Properties predicted by machine learning for real and hypothetical materials

At the ML-r2SCAN+rVV10 level, Ca<sub>3</sub>MgZn<sub>8</sub>Se<sub>12</sub> [C2/c] (remark: without LO-TO splitting) shows a highest-frequency Γ mode without LO–TO splitting of 286 cm⁻¹.
According to ML-r²SCAN, EuV2Sb2 [P3221] (remark: without LO-TO splitting) has a highest-frequency Γ mode without LO–TO splitting of 245 cm⁻¹.
At the ML-HSE level, Rb3Se3N5O9F18 [P21/c] (remark: without LO-TO splitting) shows a highest-frequency Γ mode without LO–TO splitting of 1600 cm⁻¹.
At the ML-r²SCAN level, Na6MgF8 [R-3] (remark: without LO-TO splitting) shows a highest-frequency Γ mode without LO–TO splitting of 460 cm⁻¹.
According to ML-r²SCAN, fluorosulfonic acid [P2<sub>1</sub>2<sub>1</sub>2<sub>1</sub>] (remark: without LO-TO splitting) has a highest-frequency Γ mode without LO–TO splitting of 2924 cm⁻¹.
At the ML-r²SCAN level, SnPbO<sub>3</sub> [R-3] (remark: without LO-TO splitting) shows a highest-frequency Γ mode without LO–TO splitting of 631 cm⁻¹.
According to ML-r²SCAN, RaLi<sub>2</sub>O<sub>2</sub> [I4<sub>1</sub>/amd] (remark: without LO-TO splitting) has a highest-frequency Γ mode without LO–TO splitting of 602 cm⁻¹.
At the ML-r²SCAN level, LiZnBiS3 [Cc] (remark: without LO-TO splitting) shows a highest-frequency Γ mode without LO–TO splitting of 381 cm⁻¹.